# A fitted model's guesses for possibly hypothetical materials

a-Ge0.68Al0.17Zr0.15O1.77N0.09; ML-r2SCAN+rVV10 (remark: a learned potential made the glass); Young modulus 77 GPa
Pt16GaSi15 [Cm]; ML-r2SCAN; formation energy from the elements -0.67 eV/atom